ML estimates for known or invented materials (not first-principles results):

formula	symmetry	theory	bulk modulus B0 [GPa]
BaAg2TiTeSe3	P1	ML-r2SCAN+rVV10	34.7